# Approximate values from a learned model

When LiRh3Al4 in I4/mmm is calculated with ML-PBEsol, the net magnetization is 0.000 μB per atom.
We ran ML-r2SCAN on Si2V8O15 in C2/c and found that its cohesive energy is 6.24 eV atom⁻¹.
We ran ML-r2SCAN+rVV10 shifted to the HSE06 gap on B2O3 in P42/n and found that its long-wavelength refractive index is 1.61.
When tetragonal BeAu2Rh2 in I4/mmm, #139 is calculated with ML-r2SCAN, the volume-normalised absorption cross-section of a small spherical particle in water over 400–700 nm is 15.3 μm²/μm³.